Machine-learning estimates, not calculations

crystal, space group, system, theory, remark, result
polar orthorhombic HfO2, -, Ba on the Hf sublattice adjacent to a single Ni interstitial, estimated HSE06, shallow levels aren't counted, +1/0 thermodynamic level (from VBM) 1.5 eV
wurtzite AlN, P63mc, nearest-neighbor pair of interstitial C and O replacing a N atom, ML-estimated HSE06, shallow levels aren't counted, +5/+3 ionization level above the VBM 0 eV
α-Al2O3, -, P on Al's site next to interstitial Cu, ML-HSE06, shallow levels aren't counted, transition level above valence band (-1/-3) 6.94 eV
baddeleyite (ZrO2), -, Al_Zr substitutional defect immediately neighbouring one In atom in place of a host Zr atom, ML-HSE06, shallow levels aren't counted, "0/-2 level, VBM-referenced 1.51 eV"
4H-SiC, -, F on C's site next to Sn on C's site, surrogate HSE06, shallow levels aren't counted, transition level above valence band (+1/0) 2.7 eV
silicon, -, fluorine on the silicon site next to tin on the silicon site, ML-estimated HSE06, shallow levels aren't counted, ε(+3/+2) referenced to the valence band edge 0.07 eV